Read every value below as a machine-learned estimate of what the stated method would give, not as a calculation or measurement. Some random noise has been added.

Within the estimated HSE06 approximation, the neutral-pair binding energy (positive when the pair is more stable than its separate neutral parts) for the vanadium interstitial directly beside an extra Mo atom between lattice sites in HfO2 (P21/c) takes the value 0.4 eV.
Estimated defect-pair binding energy for a complex of an interstitial S atom and one Sr atom in place of a host Si atom at nearest-neighbour separation in SiGe (F-43m) (remark: all defects neutral) (estimated HSE06): about 1.7 eV.
Checked the estimated HSE06 pairwise binding energy for a complex of a single C atom replacing W and Co at a site normally held by W at nearest-neighbour separation in monolayer WS2 (remark: all defects neutral) and got about 1.9 eV.
Result for an extra Ni atom between lattice sites at the amorphous SiO1.22N0.52/SiGe(001) interface (remark: an idealized interface; a learned potential made the glass), estimated r2SCAN level, interfacial segregation energy: -0.5 eV.
The estimated HSE06 neutral-pair binding energy for W at a site normally held by Si adjacent to substitutional Sn on the Si site in SiGe, ordered as zinc blende (the real alloy is random) is 0.18 eV.
The segregation energy (energy change on moving the dopant from inside the semiconductor to its most stable interface site) that estimated r2SCAN assigns to Ti3Pd5 on Si(110) with an extra W atom between lattice sites at the interface (remark: an idealized interface) is about -1.6 eV.
We report the estimated HSE06 defect-pair binding energy (all species neutral, positive for attraction) for the Pt interstitial and an interstitial Sc atom on neighbouring sites in BN (P63/mmc) as 2.1 eV.
At the estimated r2SCAN level, the segregation energy (energy change on moving the dopant from inside the semiconductor to its most stable interface site) for a single Pd interstitial at the interface of Na on SiGe(110) (remark: an idealized interface) is about -1.2 eV.
